Likewise, KSc3S2H6O14 (space group R-3m) possesses an ML-estimated c-axis lattice constant of 27.3 angstroms.